Estimated by a model fitted to DFT

When Mg on C moving with a neighbouring V_C, q = +2 in SiC [F-43m] (3C) is calculated with ML-r2SCAN, the hopping barrier for long-range diffusion is 5.55 eV.